Estimated by a model fitted to DFT

Task: estimate the ML-estimated HSE06 result for Hf on W's site next to Mo on W's site in 2H-WS2 (P63/mmc) (remark: shallow levels aren't counted).
Answer: transition level above valence band (-1/-2) 0.6 eV

Q: What does estimated HSE06 give for the Te_O-Li_i complex in α-quartz SiO2 (P3221) (remark: shallow levels aren't counted)?
A: The E(+1/-1) − E_VBM is 6.05 eV.

Q: What does ML-estimated HSE06 give for B replacing a Ge atom next to a Br atom occupying a Ge site in diamond-cubic Ge (Fd-3m) (remark: shallow levels aren't counted)?
A: The charge transition level (+1/0) below the conduction band minimum is 0.27 eV.

Task: estimate the surrogate HSE06 result for an extra Co atom between lattice sites directly beside an extra Na atom between lattice sites in monoclinic HfO2.
Answer: binding energy at E_F = mid-gap -0.07 eV